a Ga0.375In0.625As/In0.125Al0.625Ga0.25P heterostructure on a (001) InP substrate was studied in ML-HSE06 with spin–orbit coupling, where its predicted band gap Eg of In0.625Ga0.375As equals 0.525 eV.

In0.6875Al0.3125As/Al0.4375Ga0.5625As0.25P0.75 on AlP(001) was studied in ML-HSE06 with spin–orbit coupling, where its predicted band gap Eg of In0.6875Al0.3125As equals 0.83 eV.